Estimated by a model fitted to DFT

At the surrogate HSE06 level, a complex of titanium in place of one tungsten atom and a Cr_i interstitial in bulk 2H-WS2 shows a binding energy (positive if they attract) (Fermi level at mid-gap) of 2.14 eV. At the estimated HSE06 level, Ag on Ga's site next to interstitial Be in zinc-blende GaP shows a binding energy for E_F pinned at the conduction band's bottom of 0.39 eV. At the ML-predicted HSE06 level, Mg substituting for Hf next to Sn at a site normally held by Hf in HfSiO4 (space group I41/amd) shows a binding energy (positive if they attract) (between neutral defects) of 0.12 eV. According to ML-predicted HSE06, calcium at a hafnium site next to a beryllium atom at an interstitial site in baddeleyite-type HfO2 has a fixed-charge binding energy for Ca_Hf(0) + Be_i(+2) → Ca_Hf–Be_i(+2) of 0.34 eV. According to ML-HSE06, N occupying one C site paired with an interstitial Fe atom at nearest-neighbour distance in 4H-SiC has a binding energy of the pair in charge state +2 of -0.51 eV. At the surrogate HSE06 level, the Zr_Ti-H_i complex in rutile TiO2 (space group P42/mnm) shows an energy released by the reaction Zr_Ti(0) + H_i(0) → Zr_Ti–H_i(0) of -0.07 eV. At the ML-estimated HSE06 level, the Zn_Ga substitutional defect immediately neighbouring the Sr-on-Ga substitution in zinc-blende GaAs shows a neutral-state association energy of 0.44 eV. According to ML-HSE06, the Te_O-V_O complex in HfZrO4 (space group Pc) (an ordered alloy) has an energy lowering upon pairing, Te_O(-2) + v_O(-2) → Te_O–v_O(-4) of 1.06 eV. According to surrogate HSE06, the first-neighbour pair formed by Fe at an interstitial site and As at a site normally held by Si in c-Si has a stabilization energy of the pair in As_Si(+1) + Fe_i(0) + e⁻ → As_Si–Fe_i(0) of 0.09 eV. At the surrogate HSE06 level, an Ag_Ga substitution next to a Ta atom occupying a Ga site in wurtzite GaN (space group P63mc) shows a binding energy (positive if they attract) (Fermi level at mid-gap) of 2.01 eV. According to ML-HSE06, a nearest-neighbor pair of a La_Zn substitution and Br substituting for Se in zinc-blende ZnSe has a complex binding energy for total charge 0 of 0.01 eV. At the ML-predicted HSE06 level, Sc at an In site beside F at an O site in crystalline InGaZnO4, with Ga and Zn ordered in rows shows a binding energy, neutral complex from neutral partners of 0.13 eV.